Q: What does ML-RPBE give for the (101̄) facet of ErPu₂Ti₂Si₃Ni (space group P2, no. 3)?
A: The N adsorption energy (RPBE) is -1.8 eV.

Task: estimate the ML-r²SCAN result for the (001) facet of Ru₂Au₃ (space group Cmcm, no. 63).
Answer: r²SCAN adsorption energy of OOH 4.3 eV

Q: What does ML-RPBE give for the (115) facet of TaNi₁₅Hf₄ (space group P4/mmm, no. 123)?
A: The RPBE E_ad(OH) is -1.2 eV.

Q: What does ML-RPBE give for the (311) surface of Fe2TiGa (space group Fm-3m)?
A: The H adsorption energy (RPBE) is -0.6 eV.

Task: estimate the ML-RPBE result for the (001) facet of La₃AsSe₃ (space group P2₁/m, no. 11).
Answer: H adsorption energy (RPBE) 0.7 eV

Q: What does ML-r²SCAN give for the (011̄5) facet of BaRh₂Zn (space group R3̄m, no. 166)?
A: The r²SCAN ΔE_ads(O) is -1.0 eV.

Q: What does ML-r²SCAN give for the (0001) facet of Zr₄ZnGaC₂ (space group P6̄m2, no. 187)?
A: The r²SCAN adsorption energy of NH₃ is -1.5 eV.

Task: estimate the ML-RPBE result for the (001) facet of Lu₂Cr₂C₃ (space group C2/m, no. 12).
Answer: RPBE E_ad(CH₃) 0.0 eV

Task: estimate the ML model of the study of adsorption in HSE06 (starting from r2SCAN's structures) result for the (10-10) surface of CaAg2In3 (space group P6/mmm).
Answer: O adsorption energy (HSE06) -0.9 eV

Q: What does ML-RPBE give for the (061) facet of CaCo₂AlSi₂ (space group Cmmm, no. 65)?
A: The O adsorption energy (RPBE) is -1.5 eV.

Q: What does ML-RPBE give for the (100) facet of Nb₆Fe₁₆Ge₇ (space group Fm3̄m, no. 225)?
A: The N adsorption energy (RPBE) is -1.8 eV.

Q: What does ML-RPBE give for the (130) facet of Pt₂CuB (space group Immm, no. 71)?
A: The RPBE E_ad(CH₃) is 0.5 eV.

Task: estimate the ML model of the study of adsorption in HSE06+D4 (starting from r2SCAN's structures) result for the (100) facet of SeO₂ (space group Pnma, no. 62).
Answer: energy of adsorption of NH₃ from the D4-corrected HSE06 hybrid functional -1.1 eV

Q: What does an ML model of the study of adsorption in HSE06 (starting from r2SCAN's structures) give for the (0001) facet of InTa₂Se₄ (space group P6̄m2, no. 187)?
A: The H adsorption energy (HSE06) is 0.6 eV.

Task: estimate the ML model of the study of adsorption in HSE06+D4 (starting from r2SCAN's structures) result for the (001) facet of Sc₄PN₄ (space group I4/m, no. 87).
Answer: energy of adsorption of CO from the D4-corrected HSE06 hybrid functional -1.8 eV

Task: estimate the ML model of the study of adsorption in HSE06+D4 (starting from r2SCAN's structures) result for the (101̄) facet of Ga₃RhS₆ (space group P2₁/m, no. 11).
Answer: energy of adsorption of H₂O from the D4-corrected HSE06 hybrid functional -0.8 eV

Q: What does ML-BEEF-vdW, on RPBE's structures give for the (110) facet of Sr₆PbMgO₂ (space group Fm3̄m, no. 225)?
A: The HCOO adsorption energy (BEEF-vdW) is -3.3 eV.

Task: estimate the ML-RPBE result for the (201̄) facet of Y₄Co₂In₅ (space group P2/m, no. 10).
Answer: H adsorption energy (RPBE) -0.5 eV

Q: What does an ML model of the study of adsorption in HSE06 (starting from r2SCAN's structures) give for the (001) facet of Sc₂NbB₄ (space group Imm2, no. 44)?
A: The H adsorption energy (HSE06) is -1.0 eV.

Task: estimate the ML model of the study of adsorption in HSE06 (starting from r2SCAN's structures) result for the (0001) facet of ordered Rb₀.₅Na₀.₅DyO₂ (space group P6₃/mmc, no. 194).
Answer: S adsorption energy (HSE06) -0.4 eV

Task: estimate the ML model of the study of adsorption in HSE06+D4 (starting from r2SCAN's structures) result for the (001) facet of monoclinic Fe₂S₃O₁₂.
Answer: energy of adsorption of OH from the D4-corrected HSE06 hybrid functional 2.0 eV

Task: estimate the ML-RPBE result for the (12-1) surface of Ba3PtGa (space group P21/m).
Answer: RPBE E_ad(OOH) 1.3 eV

Q: What does ML-r²SCAN give for the (112̄0) facet of Tb₂Tl (space group P6₃/mmc, no. 194)?
A: The r²SCAN ΔE_ads(H) is -1.1 eV.

Q: What does an ML model of the study of adsorption in HSE06+D4 (starting from r2SCAN's structures) give for the (112) surface of InAlAs2 (space group P-4m2)?
A: The energy of adsorption of oxygen from D4-corrected HSE06 is 0.2 eV.

Q: What does ML-r²SCAN give for the (011) surface of SrCaGa4O8 (space group P1)?
A: The r²SCAN adsorption energy of CO is -0.7 eV.

Q: What does ML-r²SCAN give for the (112̄1) facet of HfAlGe (space group P6̄2m, no. 189)?
A: The r²SCAN adsorption energy of OOH is 1.9 eV.

Task: estimate the ML model of the study of adsorption in HSE06+D4 (starting from r2SCAN's structures) result for the (100) facet of Au₂Zn₃Mn (space group Fd3̄m, no. 227).
Answer: energy of adsorption of hydrogen from D4-corrected HSE06 -0.1 eV

Task: estimate the ML model of the study of adsorption in HSE06+D4 (starting from r2SCAN's structures) result for the (100) surface of Cu2PuAlTe4 (space group I-4).
Answer: energy of adsorption of CO from the D4-corrected HSE06 hybrid functional -0.9 eV

Q: What does ML-RPBE give for the (202̄1) facet of LiHg₃ (space group P6₃/mmc, no. 194)?
A: The H adsorption energy (RPBE) is 0.6 eV.

Task: estimate the ML-RPBE result for the (10-1) surface of CaEu2Tl2CdGa2 (space group P2).
Answer: H adsorption energy (RPBE) -0.2 eV

Q: What does an ML model of the study of adsorption in HSE06+D4 (starting from r2SCAN's structures) give for the (11-20) surface of Mn4CoSn2 (space group R-3m)?
A: The energy of adsorption of hydrogen from D4-corrected HSE06 is -0.8 eV.

Task: estimate the ML-RPBE result for the (011̄8) facet of RbZnFe₂F₉ (space group R3̄m, no. 166).
Answer: H adsorption energy (RPBE) -0.4 eV